Q: What does ML-r2SCAN give for paired Nb-on-V and V-on-Nb antisites in Li₄V₃NbO₁₂ (R3, #146) (charge: 0)?
A: The energy to exchange two nearby atoms is 0.2 eV.

Q: What does ML-r2SCAN give for the Mg_Ge–Ge_Mg double antisite in Mg₂GeO₄ (I4₁/amd, #141) (charge: 0)?
A: The energy to exchange two nearby atoms is 3.0 eV.

Q: What does ML-r2SCAN+rVV10 give for Se and Na on each other's sites in NaCeAgSe3 (P21/m) (charge: 0)?
A: The energy to exchange two nearby atoms is 2.3 eV.

Task: estimate the ML-r2SCAN result for Mn and Si on each other's sites in BaMnSi (Cmcm) (charge: 0).
Answer: energy to exchange two nearby atoms 2.0 eV